Estimates, from a fitted model

IIRC the ML-estimated bandgap of SrCa3Nd0.2La1.8Sb2O12 is around 4.30 eV.